Surrogate-model predictions

When a film of YNi2(111) (Fd-3m) on PbF2(111) (Fm-3m) is calculated with estimated r²SCAN+rVV10 (remark: this method failed a lab check: work of separation), the work per unit area to separate the interface into two free surfaces is 1.91 J/m².

When P63/mmc Os(10-11) on C2/m TaTe2(20-1) is calculated with estimated r²SCAN+rVV10, the work per unit area to separate the interface into two free surfaces is 1.79 J/m².

We ran estimated r²SCAN+rVV10 on a film of GaF3(01-12) (R-3c) on AlN(10-10) (P6_3mc) and found that its work per unit area to separate the interface into two free surfaces is 1.65 J/m².

We ran estimated r²SCAN+rVV10 on a film of RuO2(110) (P4_2/mnm) on CaMg2As2(0001) (P-3m1) (remark: this method failed a lab check: work of separation) and found that its work per unit area to separate the interface into two free surfaces is 1.62 J/m².

When Pm-3m CuAu3(100) on P42/nmc HfO2(001) is calculated with estimated r²SCAN+rVV10 (remark: this method failed a lab check: work of separation), the work per unit area to separate the interface into two free surfaces is 0.94 J/m².

When a film of CuAl(001) (C2/m) on Tb(10-11) (P6_3/mmc) is calculated with estimated r²SCAN+rVV10, the work per unit area to separate the interface into two free surfaces is 3.07 J/m².

When Os(0001) on a MoSi-terminated Mo3Si(001) substrate is calculated with estimated r²SCAN+rVV10 (remark: this method has passed no lab check, and failed one on pairs that react), the reversible work per unit area to separate the interface into two free surfaces is 4.93 J/m².

When a film of Nb3Te(111) (Pm-3n) on BaMg2P2(0001) (P-3m1) is calculated with estimated r²SCAN+rVV10 (remark: this method failed a lab check: work of separation), the work per unit area to separate the interface into two free surfaces is 2.45 J/m².